Formula & Symmetry & Method & Result \\
\hline
Na2Cr3As3 & Amm2, no. 38 & ML-r²SCAN & maximum Drude plasma frequency 2.35 eV \\
Li3CoVO5 & C2/m, no. 12 & ML-r2SCAN+U & electron effective mass mn* (density of states) 6.2 m₀ \\
MgSr2(PO4)2 & P-1, no. 2 & ML-r2SCAN shifted to the HSE06 gap & Δn(λ → ∞) 0.0149 \\
La6In5SbO18 & Cm, no. 8 & ML-r2SCANh & net magnetization 0.000 μB per atom \\